Surrogate-model predictions

Formula & Functional & Work of separation (WoS) [J/m²] \\
\hline
Pm-3m LaMg(100) on Pm-3m NdCd(110) & ML-estimated r²SCAN+rVV10 & 1.7 \\